BaCu4P10 (space group R3m), temperature: 300 by ML-r2SCAN → directionally averaged lattice thermal conductivity κl at 300 K for a monoisotopic composition (Peierls–Boltzmann equation, r2SCAN) 1.60 W/mK
CsErTe2 (space group R-3m, rhombohedral) by ML-r²SCAN+rVV10 → effective mass (holes) 0.52 mₑ
K4U3PuO12 (space group Im-3m, cubic), (100) facet, from the bulk band edges by ML-r²SCAN+U → ionization potential (IP) 3.24 eV
Cs2PdIrO4 (space group Amm2, orthorhombic) by ML-r2SCAN → rigidity modulus 11.4 GPa